non-crystalline Sb18As22S60 was studied in ML-r2SCAN+D3 (remark: a learned potential made the glass), where its formation energy E_f equals -0.12 eV per atom.
Within ML-r2SCAN+D3, non-crystalline Se19Te81 (remark: a learned potential made the glass) is found to have a formation energy E_f of 0.10 eV per atom.
Within ML-r2SCAN+D3, non-crystalline Sb14Te86 (remark: a learned potential made the glass) is found to have a formation energy E_f of 0.07 eV per atom.
Within ML-r2SCAN+D3, non-crystalline As55Si3Se20Te22 (remark: a learned potential made the glass) is found to have a formation energy E_f of 0.07 eV per atom.
non-crystalline 54.1TiO2–17.6La2O3–28.2SiO2 (mol%) was studied in ML-DFT (r2SCAN) (remark: a learned potential made the glass), where its formation energy E_f equals -3.23 eV per atom.
non-crystalline 69.3SiO2–17Al2O3–13.7Ta2O5 (mol%) was studied in ML-DFT (r2SCAN) (remark: a learned potential made the glass), where its formation energy E_f equals -2.95 eV per atom.
non-crystalline Si0.73Y0.21La0.06O1.156N0.472 was studied in ML-DFT (r2SCAN) (remark: a learned potential made the glass), where its formation energy E_f equals -2.55 eV per atom.
non-crystalline 33.3Ga2O3–38.7SrO–28MgO (mol%) was studied in ML-DFT (r2SCAN) (remark: a learned potential made the glass), where its formation energy E_f equals -2.60 eV per atom.
non-crystalline Si0.74Y0.26O1.552N0.212 was studied in ML-DFT (r2SCAN) (remark: a learned potential made the glass), where its formation energy E_f equals -2.88 eV per atom.
Within ML-r2SCAN+D3, non-crystalline Ga16Ge6As11Te67 (remark: a learned potential made the glass) is found to have a formation energy E_f of -0.05 eV per atom.
Within ML-r2SCAN+D3, non-crystalline As59Se28Te13 (remark: a learned potential made the glass) is found to have a formation energy E_f of 0.07 eV per atom.
amorphous Al23S77 was studied in ML-r2SCAN+D3 (remark: a learned potential made the glass), where its formation energy E_f equals -0.50 eV per atom.
non-crystalline 78.8SiO2–12.7Y2O3–8.5La2O3 (mol%) was studied in ML-DFT (r2SCAN) (remark: a learned potential made the glass), where its formation energy E_f equals -3.22 eV per atom.
non-crystalline 83SiO2–17MgO (mol%) was studied in ML-DFT (r2SCAN) (remark: a learned potential made the glass), where its formation energy E_f equals -2.91 eV per atom.
Within ML-r2SCAN+D3, non-crystalline Ge54Sb6Te40 (remark: a learned potential made the glass) is found to have a formation energy E_f of 0.06 eV per atom.
non-crystalline Si0.85Sr0.15O1.487N0.242 was studied in ML-DFT (r2SCAN) (remark: a learned potential made the glass), where its formation energy E_f equals -2.68 eV per atom.
Within ML-DFT (r2SCAN), non-crystalline Ti0.52Si0.4La0.08O0.98N0.653 (remark: a learned potential made the glass) is found to have a formation energy E_f of -2.23 eV per atom.
amorphous Si70Y30 oxide was studied in ML-DFT (r2SCAN) (remark: a learned potential made the glass), where its formation energy E_f equals -3.17 eV per atom.
Within ML-r2SCAN+D3, amorphous Sn16As28Sb13Se43 (remark: a learned potential made the glass) is found to have a formation energy E_f of -0.12 eV per atom.
non-crystalline 85TiO2–11MgO–4SiO2 (mol%) was studied in ML-DFT (r2SCAN) (remark: a learned potential made the glass), where its formation energy E_f equals -2.76 eV per atom.
Within ML-DFT (r2SCAN), amorphous Si43Al31Ta26 oxide (remark: a learned potential made the glass) is found to have a formation energy E_f of -2.96 eV per atom.
non-crystalline Ga0.89Ta0.11O0.805N0.537 was studied in ML-DFT (r2SCAN) (remark: a learned potential made the glass), where its formation energy E_f equals -1.67 eV per atom.
amorphous Ge46Se24Te30 was studied in ML-r2SCAN+D3 (remark: a learned potential made the glass), where its formation energy E_f equals -0.03 eV per atom.
non-crystalline 60.3TiO2–28.2Al2O3–11.5SiO2 (mol%) was studied in ML-DFT (r2SCAN) (remark: a learned potential made the glass), where its formation energy E_f equals -3.02 eV per atom.
Within ML-DFT (r2SCAN), non-crystalline Si0.8Ta0.17Sc0.03O1.057N0.676 (remark: a learned potential made the glass) is found to have a formation energy E_f of -2.10 eV per atom.
Within ML-DFT (r2SCAN), amorphous Y51Si49 oxynitride with 16% N (remark: a learned potential made the glass) is found to have a formation energy E_f of -3.07 eV per atom.
non-crystalline Al14Se86 was studied in ML-r2SCAN+D3 (remark: a learned potential made the glass), where its formation energy E_f equals -0.16 eV per atom.
Within ML-r2SCAN+D3, amorphous Ge8S92 (remark: a learned potential made the glass) is found to have a formation energy E_f of -0.04 eV per atom.
non-crystalline 37.8Ta2O5–51.9MgO–10.4Ga2O3 (mol%) was studied in ML-DFT (r2SCAN) (remark: a learned potential made the glass), where its formation energy E_f equals -2.87 eV per atom.
Within ML-DFT (r2SCAN), non-crystalline Sc0.56Ta0.25Ti0.19O1.581N0.176 (remark: a learned potential made the glass) is found to have a formation energy E_f of -2.97 eV per atom.
Within ML-DFT (r2SCAN), non-crystalline Si0.82Ta0.18O1.849N0.161 (remark: a learned potential made the glass) is found to have a formation energy E_f of -2.72 eV per atom.
Within ML-DFT (r2SCAN), non-crystalline 46.4TiO2–19Al2O3–34.5SiO2 (mol%) (remark: a learned potential made the glass) is found to have a formation energy E_f of -3.01 eV per atom.